Estimates, from a fitted model

Columns: ML-estimated band gap [eV]; ML-estimated dielectric constant ε_∞; ML-estimated bulk modulus K [GPa]; ML-estimated point of fusion [K]; ML-estimated thermal conductivity [W m⁻¹ K⁻¹]
CsEuSe2, 1.6 5.7 33.8 1406 1.35
K3GdSi3H2O10, 6.2 2.6 55 1298 1.47
PbIn2Se4, 1.2 11 41.6 1093 0.72
Sn0.43Sr0.57Se, 1.3 9 41.5 1282 0.74
Sb0.84Ir0.9Se0.95S0.05, 1.0 16 145 1741 6.8
Rb0.9K0.1Zn2BBr2O3, 5.9 2.5 26.1 1034 1.88
Y2Zn3O7, 3.6 3.7 146 1934 6.7
Sr5MgBi4Sb2O17, 2.8 4.8 115 1563 1.18
Mg0.25Ba0.75Rh2O4, 1.6 6.1 132 1634 3.58
Li3Pt0.04N0.96, 2.0 5.1 46.7 1080 6.1
CuNi0.9486Mn0.0514O2 [R-3m], 1.8 6.4 161 1609 8.2
Ba3Se3BrO8, 4.4 3.3 42.6 1239 1.37
Eu3Ag2Ge2Se3.2S4.8, 2.1 6.6 45.5 1207 0.82
In2Hg0.92Cd0.08S4, 1.8 7.1 75 1230 1.84
Ag6AsS5Br, 1.4 6.6 43.7 899 0.236
NaCdCO3F, 5.3 2.4 66 1170 2.05
BaTl2SnSe4 [P31], 1.6 7.3 23.4 1049 0.423
Ga2Ag0.05Cu0.95S3.5, 2.4 6.0 69 1355 2.98
Ba3In2(AsO4)4, 3.6 3.2 65 1544 2.14
Nd0.2Pr1.8Te4O11, 3.7 4.4 59 1281 1.20
KDy2CuS4, 2.0 5.5 60 1560 1.66
Ba6Si2Hg2Se11S, 2.3 5.7 38.2 1345 0.425
Cs4BiSb3Te7, 0.33 11 18.5 892 0.343
TbTm3S6, 2.2 6.4 79 1875 1.59
KCr2BiO5, 1.7 5.3 124 1684 2.24
Sn4S0.97O0.03I6, 1.9 8 18.2 623 0.428
Rb3Sb2Cl9, 2.8 3.6 14.7 813 0.50
OsP0.627As1.273, 0.9 17 187 1607 13.6
K6Br0.98Hf3.02S25, 2.4 4.5 20.1 881 0.91
TbTa2BiO8, 3.4 5.2 146 1840 1.45
AgCs2NbO4, 3.5 3.2 33.7 1121 0.79
MgSe0.99S0.01, 4.7 5.8 63 1855 4.38